# A fitted model's guesses for materials that may not exist

AlAs0.3125Sb0.6875/InAs0.0625P0.9375 on GaSb(001) / ML-HSE06 + spin-orbit coupling (remark: this method failed a lab check) / electron barrier from the first layer into the second -0.77 eV
Ga₀.₃₁₂₅In₀.₆₈₇₅As/GaAs interface, strained to In₀.₆₂₅Al₀.₃₇₅As (110) / ML-HSE06 + spin-orbit coupling (remark: this method failed a lab check) / electron barrier from the first layer into the second 0.05 eV
AlAs0.6875Sb0.3125/In0.5Al0.5As0.75Sb0.25 on In0.9375Ga0.0625P(110) / ML-HSE06 + spin-orbit coupling (remark: this method failed a lab check) / electron barrier from the first layer into the second -0.21 eV
In₀.₁₂₅Al₀.₆₂₅Ga₀.₂₅As₀.₃₁₂₅Sb₀.₆₈₇₅/InP interface, strained to AlAs₀.₂₅P₀.₇₅ (001) / ML-HSE06 + spin-orbit coupling (remark: this method failed a lab check) / electron barrier from the first layer into the second -0.08 eV
CdSe₀.₆₈₇₅S₀.₃₁₂₅/Sn₀.₀₃₁₂₅Ge₀.₉₆₈₇₅ interface, strained to GaSb (110) / ML-HSE06 + spin-orbit coupling (remark: this method failed a lab check) / electron barrier from the first layer into the second -0.38 eV
In₀.₂₅Al₀.₇₅As₀.₅₆₂₅P₀.₄₃₇₅/In₀.₄₃₇₅Al₀.₅₆₂₅As₀.₆₂₅P₀.₃₇₅ interface, strained to InP (001) / ML-HSE06 + spin-orbit coupling (remark: this method failed a lab check) / electron barrier from the first layer into the second 0.15 eV
Ga₀.₅₆₂₅In₀.₄₃₇₅As/Cd₀.₅₆₂₅Mg₀.₄₃₇₅S₀.₅₆₂₅Se₀.₄₃₇₅ interface, strained to InP (001) / ML-HSE06 + spin-orbit coupling (remark: this method failed a lab check) / electron barrier from the first layer into the second 0.43 eV
Ga₀.₅In₀.₅P/AlP interface, strained to AlAs₀.₉₃₇₅Sb₀.₀₆₂₅ (001) / ML-HSE06 + spin-orbit coupling (remark: this method failed a lab check) / electron barrier from the first layer into the second -0.43 eV
GaAs0.3125P0.6875/GaAs0.8125Sb0.1875 on GaP(001) / ML-HSE06 + spin-orbit coupling (remark: this method failed a lab check) / electron barrier from the first layer into the second -0.21 eV
Ga₀.₄₃₇₅Al₀.₅₆₂₅As/Mg₀.₈₇₅Zn₀.₁₂₅S interface, strained to GaAs (001) / ML-HSE06 + spin-orbit coupling (remark: this method failed a lab check) / electron barrier from the first layer into the second -0.03 eV
Ge/Ge₀.₃₄₃₇₅Si₀.₆₅₆₂₅ interface, strained to InP (001) / ML-HSE06 + spin-orbit coupling (remark: this method failed a lab check) / electron barrier from the first layer into the second -0.22 eV
Si0.59375Ge0.28125Sn0.125/Si0.96875Ge0.03125 on Si(110) / ML-HSE06 + spin-orbit coupling (remark: this method failed a lab check) / electron barrier from the first layer into the second 0.20 eV
Al₀.₉₃₇₅Ga₀.₀₆₂₅As₀.₃₇₅Sb₀.₆₂₅/Ga₀.₅In₀.₅As interface, strained to In₀.₅Ga₀.₅Sb (110) / ML-HSE06 + spin-orbit coupling (remark: this method failed a lab check) / electron barrier from the first layer into the second -1.30 eV
Al₀.₆₂₅Ga₀.₃₇₅P₀.₆₂₅Sb₀.₃₇₅/AlSb₀.₉₃₇₅As₀.₀₆₂₅ interface, strained to GaAs (001) / ML-HSE06 + spin-orbit coupling (remark: this method failed a lab check) / electron barrier from the first layer into the second -0.13 eV
InAs/Al₀.₅₆₂₅Ga₀.₄₃₇₅As₀.₄₃₇₅Sb₀.₅₆₂₅ interface, strained to GaSb (001) / ML-HSE06 + spin-orbit coupling (remark: this method failed a lab check) / electron barrier from the first layer into the second 1.07 eV
GaAs/In₀.₁₂₅Al₀.₈₇₅As₀.₃₇₅P₀.₆₂₅ interface, strained to GaAs (001) / ML-HSE06 + spin-orbit coupling (remark: this method failed a lab check) / electron barrier from the first layer into the second -0.07 eV
AlSb₀.₆₂₅P₀.₃₇₅/Al₀.₁₂₅In₀.₈₇₅P interface, strained to InP (001) / ML-HSE06 + spin-orbit coupling (remark: this method failed a lab check) / electron barrier from the first layer into the second -0.31 eV
GaSb/InP0.5Sb0.5 on In0.5Al0.5As0.5P0.5(001) / ML-HSE06 + spin-orbit coupling (remark: this method failed a lab check) / electron barrier from the first layer into the second -0.44 eV
InSb/Al₀.₄₃₇₅In₀.₅₆₂₅P interface, strained to InP (110) / ML-HSE06 + spin-orbit coupling (remark: this method failed a lab check) / electron barrier from the first layer into the second 0.42 eV
Ga₀.₁₈₇₅Al₀.₈₁₂₅N/Mg₀.₁₂₅Cd₀.₁₈₇₅Zn₀.₆₈₇₅O interface, strained to Mg₀.₃₁₂₅Zn₀.₆₈₇₅O (0001) / ML-HSE06 + spin-orbit coupling (remark: this method failed a lab check) / electron barrier from the first layer into the second -1.53 eV
InP0.875Sb0.125/Hg0.5Mg0.5S0.625Te0.375 on InP(001) / ML-HSE06 + spin-orbit coupling (remark: this method failed a lab check) / electron barrier from the first layer into the second -0.11 eV
Ga₀.₁₂₅In₀.₈₇₅As/Al₀.₇₅In₀.₂₅As interface, strained to In₀.₇₅Ga₀.₂₅Sb (001) / ML-HSE06 + spin-orbit coupling (remark: this method failed a lab check) / electron barrier from the first layer into the second 0.81 eV
In₀.₃₁₂₅Ga₀.₆₈₇₅As₀.₈₇₅P₀.₁₂₅/Al₀.₇₅Ga₀.₂₅As₀.₈₇₅P₀.₁₂₅ interface, strained to GaAs (001) / ML-HSE06 + spin-orbit coupling (remark: this method failed a lab check) / electron barrier from the first layer into the second 0.40 eV
Hg0.25Cd0.6875Mg0.0625Te/Cd0.125Mg0.875Te on InP0.3125Sb0.6875(001) / ML-HSE06 + spin-orbit coupling (remark: this method failed a lab check) / electron barrier from the first layer into the second 1.14 eV
GaAs0.5P0.5/GaP on GaAs(001) / ML-HSE06 + spin-orbit coupling (remark: this method failed a lab check) / electron barrier from the first layer into the second -0.25 eV
Cd₀.₈₇₅Hg₀.₁₂₅S/Mg₀.₈₁₂₅Hg₀.₁₈₇₅Se interface, strained to GaSb (001) / ML-HSE06 + spin-orbit coupling (remark: this method failed a lab check) / electron barrier from the first layer into the second 0.62 eV
AlP/AlP₀.₅₆₂₅Sb₀.₄₃₇₅ interface, strained to InP (001) / ML-HSE06 + spin-orbit coupling (remark: this method failed a lab check) / electron barrier from the first layer into the second 0.35 eV
Ga₀.₀₆₂₅Al₀.₉₃₇₅N/In₀.₂₅Al₀.₄₃₇₅Ga₀.₃₁₂₅N interface, strained to GaN (101̄0) / ML-HSE06 + spin-orbit coupling (remark: this method failed a lab check) / electron barrier from the first layer into the second -1.23 eV
MgSe₀.₅₆₂₅S₀.₄₃₇₅/In₀.₁₂₅Al₀.₁₈₇₅Ga₀.₆₈₇₅As interface, strained to InP (001) / ML-HSE06 + spin-orbit coupling (remark: this method failed a lab check) / electron barrier from the first layer into the second -0.70 eV
GaSb₀.₉₃₇₅As₀.₀₆₂₅/InSb₀.₁₂₅As₀.₈₇₅ interface, strained to In₀.₆₂₅Al₀.₃₇₅As (001) / ML-HSE06 + spin-orbit coupling (remark: this method failed a lab check) / electron barrier from the first layer into the second -0.95 eV
GaSb/GaAs0.8125Sb0.1875 on GaP0.4375Sb0.5625(001) / ML-HSE06 + spin-orbit coupling (remark: this method failed a lab check) / electron barrier from the first layer into the second -0.52 eV
Al₀.₈₁₂₅In₀.₁₈₇₅As/GaAs interface, strained to Ge (001) / ML-HSE06 + spin-orbit coupling (remark: this method failed a lab check) / electron barrier from the first layer into the second -0.19 eV